Estimates from a network trained on simulations for known or invented materials (not calculations)

With ML-DFT-r2SCAN, we obtain for zinc oxide (0001) with a hafnium monosilicide overlayer an areal energy density of the interface of -2.34 J/m2.
With ML-DFT-r2SCAN, we obtain for aluminum antimonide (110) with a NbIr overlayer an areal energy density of the interface of 0.69 J/m2.